an ML model of a learned potential predicts that B$_{0.59}$Al$_{0.41}$O$_{0.863}$N$_{0.425}$ glass has a density of 2.69 g/cm³.